Estimates for ideal, clean interfaces

Crystal & Functional & Remark & Work per unit area to separate the interface into two free surfaces [J/m2] \\
\hline
orthorhombic RuAs2(101) covered by cubic Mo(110) & ML-estimated r²SCAN+rVV10 & this method failed a lab check: work of separation & 3.87 \\